monoclinic SrY<sub>3</sub>Fe<sub>4</sub>O<sub>12</sub> (space group Pm), neutral Y-site vacancy (V<sub>Y</sub>), under yttrium-rich conditions / ML-r2SCAN+U / formation energy 11.02 eV